crystal; symmetry; functional; remark; highest optical phonon frequency at Γ [cm^-1]
cubic Zr2TcCu; No. 225; ML-r2SCAN; without LO-TO splitting; 214